# Output of a DFT surrogate for possibly hypothetical materials (not simulated directly)

compound & symmetry & method & ω$_p$ [eV] \\
\hline
Pd3Mn6Ni & P-3m1 & ML-r2SCAN & 3.34 \\
CaMgPdIn$_2$ & P4/nmm & ML-r2SCAN & 5.43 \\
V$_3$Ni & Pm-3m & ML-r2SCAN & 3.74 \\
Hf2InB3 & P-3m1 & ML-r2SCAN & 4.08 \\
YAlPt & Pnma & ML-r2SCAN & 3.63 \\
MgPd$_6$Cr$_5$ & P2/m & ML-r2SCAN & 2.45 \\
TiVGa$_6$ & P4/mmm & ML-r²SCAN+rVV10 & 2.87 \\
Sc$_{15}$Ti$_{10}$Sb$_4$C$_6$ & P6$_3$/mmc & ML-r2SCAN & 1.32 \\